# Properties predicted by machine learning for possibly hypothetical materials (not simulated directly)

ML-r²SCAN run on TiPdSb2 (P4/nmm) finished: ωp = 3.6 eV
ML-r²SCAN run on AlB₄C₄Li (P6₃mc, no. 186) finished: conduction-band effective mass = 0.4 m_e
ML-r²SCAN run on CsCuVO₄·H₂O (P1, no. 1) finished: ε_elec from r2SCAN = 3.5
ML-HSE06 + spin-orbit coupling run on Si0.4375Ge0.5Sn0.0625/Si0.1875Ge0.8125 on GaAs(110) (remark: this method failed a lab check) finished: conduction-band edge of the second layer above that of the first layer = 0.1 eV
ML-HSE06 run on AgCaLaO₂Se (Cmcm, no. 63) finished: ε∞ = 5.2
ML-r²SCAN run on LiScBi12Se15S5 (Cm) (remark: without LO-TO splitting) finished: highest phonon wavenumber at q = 0 (without LO–TO splitting) = 302 cm^-1
ML-r²SCAN run on K3Al2H9 (P63/mmc) finished: conduction-band effective mass = 0.6 m_e
ML-r2SCAN with HSE06 band edges run on germanium (110) with a palladium ditelluride overlayer (remark: this method failed a lab check) finished: ΦBn = 0.6 eV
ML-r2SCAN+rVV10 run on BF₄H₄N (Pnma, no. 62) finished: incompressibility = 23 GPa
ML-r2SCAN+rVV10 with HSE06 band edges run on titanium nitride (001)/hafnium germanate (001) interface finished: ΦBn = 1.3 eV
ML-r²SCAN run on Bi₂Li₄O₅ (P2/m, no. 10) finished: estimated energy band gap = 2.3 eV
ML-HSE06 + spin-orbit coupling run on junction between Ga₀.₃₇₅In₀.₆₂₅As and Al₀.₇₅In₀.₂₅As, pseudomorphic on In₀.₇Al₀.₃As(001) (remark: this method failed a lab check) finished: conduction-band edge of the second layer above that of the first layer = 0.9 eV
ML-r²SCAN run on Ca₄Sb₅Th (I4/m, no. 87) finished: shear modulus G = 19 GPa
ML-HSE06 run on HgS₈Ti₅ (P-4m2, no. 115) finished: estimated energy band gap = 0.0 eV
ML-r2SCAN with HSE06 band edges run on Ag₂HfS₂Se (C2/m, no. 12), S-on-Se antisite, under the most favorable growth conditions for the defect (remark: further charges may be stable) finished: formation energy for EF in the middle of the band gap = 0.0 eV
ML-r2SCAN+D3 run on a-GaTe₈Se (remark: a learned potential made the glass) finished: estimated bandgap energy with band tails omitted = 0.9 eV
ML-r²SCAN run on ZnGaAlF6 (P-1) finished: estimated energy band gap = 4.3 eV
ML-r²SCAN run on InRb₄S₈(0001) surface (P6₃/mmc, no. 194) finished: ΔE_N* (r2SCAN) = 1.7 eV
ML-r2SCAN+rVV10 with HSE06 band edges run on monolayer MoSi2N4 on MoSi2(110) (remark: this method failed a lab check) finished: ΦBn = 0.2 eV
ML-r²SCAN run on Sr2Ni4Al3In (P-4m2) finished: ωp = 4.4 eV
ML-DD-RSH-CAM run on Ca₃In₂O₁₂Si₃ garnet, substitutional N impurity at the O site (remark: further charges may be stable) finished: (0/-) acceptor level above the valence band = 4.5 eV
ML-r2SCAN+rVV10 run on amorphous Al69Si16Ni8Y7 oxide (remark: a learned potential made the glass) finished: Young modulus = 132 GPa
ML-r2SCAN+rVV10 run on orthorhombic YCuS₂ (100)/orthorhombic PtGeSe (010) interface (remark: this method failed a lab check) finished: work per unit area to separate the interface into two free surfaces = 0.6 J/m²
ML-r2SCAN and r2SCAN+rVV10 run on STe₂Tl₂ (I4₁md, no. 109) finished: total (electronic + ionic) dielectric constant = 24